Ca2SSe (P4/mmm) / ML-r2SCAN+rVV10 / CBM effective mass: 0.41 m_0
Bi2O5Pd (Cmc2_1) / ML-r2SCAN+rVV10 / CBM effective mass: 0.78 m_0
C22H32N2O5 (P1) / ML-r2SCAN+rVV10 / CBM effective mass: 10.7 m_0
PbHfN2 (R-3m) / ML-r2SCAN+rVV10 / CBM effective mass: 0.34 m_0